Neural-network predictions for real and hypothetical materials:

## tetragonal AgMg2AlSe4 [I-42m, tetragonal], N atom occupying a Se lattice site (NSe), Δμ at the growth limit of lowest defect ΔHf
ML-r2SCAN+rVV10 with HSE06 band edges results
remark: further charges may be stable
formation energy with the Fermi level at midgap: 2.63 eV

## rhombohedral CaZr(BO3)2 [R-3c, rhombohedral], Zr-on-Ca antisite defect (ZrCa), Δμ at the growth limit of lowest defect ΔHf
ML-r2SCAN with HSE06 band edges results
remark: further charges may be stable
formation energy with the Fermi level at midgap: -0.60 eV